MnV4O12 [Cc] was studied in ML-r2SCAN, quasi-harmonic to first order, where its r²SCAN orientation-averaged coefficient of linear thermal expansion at 300 K equals 7.9 10⁻⁶/K.

Within ML-r2SCAN, RuPu3O8 [Immm] is found to have an average linear thermal expansion coefficient at 300 K of 6.6 10⁻⁶/K.

Within ML-r2SCAN, Ta2Re3Sb10 [Pnnm] is found to have an average linear thermal expansion coefficient at 300 K of 7.6 10⁻⁶/K.

Within ML-r2SCAN, Mn3ReGe4 [P3] is found to have an average linear thermal expansion coefficient at 300 K of 15.9 10⁻⁶/K.

B2CdN [Pmmn] was studied in ML-r2SCAN, quasi-harmonic to first order, where its r²SCAN orientation-averaged coefficient of linear thermal expansion at 300 K equals 9.6 10⁻⁶/K.

HfB2 [P6/mmm] was studied in ML-r2SCAN, where its average linear thermal expansion coefficient at 300 K equals 5.0 10⁻⁶/K.

Within ML-r2SCAN, quasi-harmonic to first order, Bi4In2O9 [P21/c] is found to have a r²SCAN orientation-averaged coefficient of linear thermal expansion at 300 K of 7.2 10⁻⁶/K.

MnV5Cd18Ni4 [R3m] was studied in ML-r2SCAN, quasi-harmonic to first order, where its r²SCAN orientation-averaged coefficient of linear thermal expansion at 300 K equals 18.1 10⁻⁶/K.

La4GaC3 [P63/mmc] was studied in ML-r2SCAN, quasi-harmonic to first order, where its r²SCAN orientation-averaged coefficient of linear thermal expansion at 300 K equals 10.3 10⁻⁶/K.

ScZr3B [P3m1] was studied in ML-r2SCAN, quasi-harmonic to first order, where its r²SCAN orientation-averaged coefficient of linear thermal expansion at 300 K equals 7.1 10⁻⁶/K.

Sr2Au2Sn3 [Cmcm] was studied in ML-r2SCAN, quasi-harmonic to first order, where its r²SCAN orientation-averaged coefficient of linear thermal expansion at 300 K equals 18.5 10⁻⁶/K.

Within ML-r2SCAN, quasi-harmonic to first order, Y4Co3Sn16 [P4/mmm] is found to have a r²SCAN orientation-averaged coefficient of linear thermal expansion at 300 K of 15.2 10⁻⁶/K.

Within ML-r2SCAN, Mn5IrPt4 [P4/m] is found to have an average linear thermal expansion coefficient at 300 K of 10.3 10⁻⁶/K.

Ta2Al3Zn [Pbca] was studied in ML-r2SCAN, quasi-harmonic to first order, where its r²SCAN orientation-averaged coefficient of linear thermal expansion at 300 K equals 8.7 10⁻⁶/K.

Within ML-r2SCAN, quasi-harmonic to first order, Hf4InC2 [Cmcm] is found to have a r²SCAN orientation-averaged coefficient of linear thermal expansion at 300 K of 6.7 10⁻⁶/K.

Within ML-r2SCAN, KNi2Ge2 [I4/mmm] is found to have an average linear thermal expansion coefficient at 300 K of 20.4 10⁻⁶/K.